Estimates, from a fitted model

ML-estimated bandgap [eV]:
Cs3TaBe6Zn3Te13, 1.87
Dy0.97Eu0.03H3O3, 5.61
GeLiNO, 4.81
CsSb4N7, 2.06
Rb2Si(AsS3)2, 2.37
Cu1.15Y1.615Sm0.085Sn0.15O4 (Fd-3m), 2.09
InAl3N4, 3.98
Ba2.2Sr0.8WO5Cl2 (Cmcm, #63), 4.22
Ba3InTe4Cl, 2.08
NaTi2Bi0.85Sb0.15O6, 3.27
Ni2CdSi2O7, 4.21
LiAl2AgO4 (I-42d, #122), 3.70
LaNdS2O, 2.53
Y4NS3Br3, 3.06
Fe6Ge6O24H12, 2.96
AsPPd0.96Rh0.04 (Cc, #9), 0.49
LaSn3N5, 1.58
Hf0.1Ge0.9Se, 1.13
Er3Lu0.1Ga0.9S6, 2.79
Ag2SO2, 2.36
Mn0.4Zn0.6GeN2, 2.70
Mg8S8Se2Zr, 3.08
Al7S10, 4.17
CoBiBrO2, 2.39
Lu2MnNiTe6, 0.17
Tl2Pd0.03Pt0.97Cl6, 1.94
HoPS, 1.29
LiCoI4O12, 3.01
Ga0.99Bi0.01Se, 2.06
SrC5BrO5 (Pnma), 3.72
SrGeAs2, 0.99
Rb3Ba4Eu2PdCl19, 2.75